Fm-3m Ag(110) on Pmn21 AgCu2PS4(110); ML-r2SCAN+rVV10 with HSE06 band edges (remark: this method failed a lab check); electron barrier height: 1.37 eV
trigonal Tm2O2S(0001) with a cubic TiN(100) overlayer; ML-r2SCAN+rVV10 with HSE06 band edges (remark: this method failed a lab check; 4f levels left out); electron barrier height: 0.96 eV